ML estimates for materials that may not exist

Compound	Symmetry	Theory	Unscreened Drude plasma frequency ħω_p [eV]
Cu1 Fe3 Zn4	P4/mmm	ML-DFT (r2SCAN)	5.7
B2 La1 Rh2	P3m1	ML-DFT (r2SCAN)	3.7
Ag2 Ca1 Sr1	P4/mmm	ML-DFT (r2SCAN)	5.7
Ga6 Ni4 Sn9 Ti2	P-3m1	ML-DFT (r2SCAN)	4.1
Ba2 Cr1 Ga4 Mg4 Sc1	Pmma	ML-DFT (r2SCAN)	2.6
Cu1 H1 N1 Ti1	P4/mmm	ML-DFT (r2SCAN)	5.1
Ag6Ru	R-3	ML-DFT (r2SCAN)	4.6
Ni1 Y1 Zn2	Cmcm	ML-DFT (r2SCAN)	4.5
As1 Mg1 Pd1	F-43m	ML-DFT (r2SCAN)	6.0
ScMn2Pt3	C2/m	ML-DFT (r2SCAN)	3.2
C1 Hf1 Sn1 Ti2	P4/mmm	ML-DFT (r2SCAN)	1.8
La2 Pt9 Rh9 Sr2 Ta2	P321	ML-DFT (r2SCAN)	2.9